# Estimates from a network trained on simulations (not calculations)

* MgLaCuO3 (Pnma, no. 62): ML-r2SCAN+rVV10 predicted hydrostatic deformation potential of the lowest direct gap (dE/d ln V) -0.59 eV
* Ti2Mn2CoRhGe2 (P-4m2, no. 115): ML-DFT-r2SCAN predicted hydrostatic deformation potential of the lowest direct gap (dE/d ln V) -0.40 eV
* Cs3Ce(N3)6 (P-1): ML-DFT-r2SCAN predicted hydrostatic deformation potential of the lowest direct gap (dE/d ln V) -0.01 eV
* SrPdTeO6 (P312, no. 149): ML-DFT-r2SCAN predicted hydrostatic deformation potential of the lowest direct gap (dE/d ln V) -2.05 eV
* Y3BiS6 (P21/m, no. 11): ML-r2SCAN+rVV10 predicted hydrostatic deformation potential of the lowest direct gap (dE/d ln V) 0.95 eV
* Cs2LiMoF6 (Fm-3m): ML-r2SCAN+U predicted hydrostatic deformation potential of the lowest direct gap (dE/d ln V) -0.92 eV
* MgFeLaO4 (P4122, no. 91): ML-r2SCAN+U predicted hydrostatic deformation potential of the lowest direct gap (dE/d ln V) 0.44 eV
* C14H14RaO8 (P-1, no. 2): ML-r2SCAN+rVV10 predicted hydrostatic deformation potential of the lowest direct gap (dE/d ln V) 1.35 eV
* AlSn2O5 (P21/c, no. 14): ML-DFT-r2SCAN predicted hydrostatic deformation potential of the lowest direct gap (dE/d ln V) -2.72 eV
* Ga3SbAs2 (Cmc21, no. 36): ML-DFT-r2SCAN predicted hydrostatic deformation potential of the lowest direct gap (dE/d ln V) -7.26 eV
* Tl2PdCr2O8 (Cmm2): ML-DFT-r2SCAN predicted hydrostatic deformation potential of the lowest direct gap (dE/d ln V) -0.06 eV
* KTlBiF6 (P31c, no. 159): ML-DFT-r2SCAN predicted hydrostatic deformation potential of the lowest direct gap (dE/d ln V) 0.78 eV
* BaCdIn3Se2S3 (Pnma): ML-r2SCAN+rVV10 predicted hydrostatic deformation potential of the lowest direct gap (dE/d ln V) -0.76 eV
* Na2V(SO4)F3 (P-1): ML-r2SCAN+U predicted hydrostatic deformation potential of the lowest direct gap (dE/d ln V) 0.10 eV
* Na2Ba6Ti2Cr2O17 (P63/mmc): ML-r2SCAN+U predicted hydrostatic deformation potential of the lowest direct gap (dE/d ln V) 0.53 eV
* Tl4CF5 (Immm, no. 71): ML-DFT-r2SCAN predicted hydrostatic deformation potential of the lowest direct gap (dE/d ln V) 2.63 eV
* Cd2GeO4 (R3, no. 146): ML-DFT-r2SCAN predicted hydrostatic deformation potential of the lowest direct gap (dE/d ln V) -1.97 eV
* Mg3Cr2F12 (P21212, no. 18): ML-DFT-r2SCAN predicted hydrostatic deformation potential of the lowest direct gap (dE/d ln V) -1.32 eV
* LaTbO3 (Ibca, no. 73): ML-DFT-r2SCAN (remark: 4f levels left out) predicted hydrostatic deformation potential of the lowest direct gap (dE/d ln V) -2.28 eV
* PbTe2O6 (P312, no. 149): ML-DFT-r2SCAN predicted hydrostatic deformation potential of the lowest direct gap (dE/d ln V) 2.16 eV
* BeZnSi2As4 (I-42m, no. 121): ML-DFT-r2SCAN predicted hydrostatic deformation potential of the lowest direct gap (dE/d ln V) -0.37 eV
* Co2SO3 (C2/c): ML-r2SCAN+U predicted hydrostatic deformation potential of the lowest direct gap (dE/d ln V) 0.95 eV
* SmCrSe3 (I-4, no. 82): ML-DFT-r2SCAN (remark: 4f levels left out) predicted hydrostatic deformation potential of the lowest direct gap (dE/d ln V) 0.76 eV
* Ca5Si2As6 (Pbam, no. 55): ML-DFT-r2SCAN predicted hydrostatic deformation potential of the lowest direct gap (dE/d ln V) -0.46 eV
* SbO2(OH) (P21/c): ML-DFT-r2SCAN predicted hydrostatic deformation potential of the lowest direct gap (dE/d ln V) -5.50 eV
* C24H22CoN8O4S2 (P-1, no. 2): ML-r2SCAN+rVV10 predicted hydrostatic deformation potential of the lowest direct gap (dE/d ln V) 0.31 eV
* RaVAsO6 (P312, no. 149): ML-DFT-r2SCAN predicted hydrostatic deformation potential of the lowest direct gap (dE/d ln V) 0.09 eV
* BaLaBeNbO6 (P1, no. 1): ML-DFT-r2SCAN predicted hydrostatic deformation potential of the lowest direct gap (dE/d ln V) -1.03 eV
* Co2HfO4 (Imma): ML-r2SCAN+U predicted hydrostatic deformation potential of the lowest direct gap (dE/d ln V) 2.84 eV
* SnH6C2OSF2 (P-1, no. 2): ML-r2SCAN+rVV10 predicted hydrostatic deformation potential of the lowest direct gap (dE/d ln V) 0.92 eV
* Ca4SeO5 (Immm, no. 71): ML-r2SCAN+rVV10 predicted hydrostatic deformation potential of the lowest direct gap (dE/d ln V) -0.52 eV
* LaPrCr3O12 (C2/c, no. 15): ML-DFT-r2SCAN (remark: 4f levels left out) predicted hydrostatic deformation potential of the lowest direct gap (dE/d ln V) -0.72 eV